Machine-learning estimates, not calculations

At the surrogate r²SCAN+rVV10 level, CuAl(10$\bar{1}$) [C2/m] on top of CuAlS$_{2}$(110) [I$\bar{4}$2d] (remark: this method failed a lab check: work of separation) shows an ideal work of separation of 1.03 J/m2.

At the surrogate r²SCAN+rVV10 level, Ag$_{3}$PSe$_{4}$(010) [Pmn2$_{1}$] on top of CdAs$_{2}$(100) [I4$_{1}$22] shows an ideal work of separation of 0.56 J/m2.

At the surrogate r²SCAN+rVV10 level, I4/mmm CaO2(001) on F-43m ScPdSb(100) shows an ideal work of separation of 0.72 J/m2.

At the surrogate r²SCAN+rVV10 level, FeAl$_{3}$Si$_{2}$(001) [Pbcn] on top of CuAu(001) [P4/mmm] shows an ideal work of separation of 3.64 J/m2.

According to surrogate r²SCAN+rVV10, Fd-3m PrMg2(100) on I41md NbAs(001) has an ideal work of separation of 2.95 J/m2.

According to surrogate r²SCAN+rVV10, Cu(100) [Fm$\bar{3}$m] on top of NiSi$_{3}$P$_{4}$(102) [I$\bar{4}$2m] (remark: this method failed a lab check: work of separation) has an ideal work of separation of 2.2 J/m2.

At the surrogate r²SCAN+rVV10 level, CuAl(001) [C2/m] on top of VTc(100) [Pm$\bar{3}$m] shows an ideal work of separation of 4 J/m2.

At the surrogate r²SCAN+rVV10 level, CoAl(100) [Pm$\bar{3}$m] on top of MnPt(110) [P4/mmm] shows an ideal work of separation of 4.81 J/m2.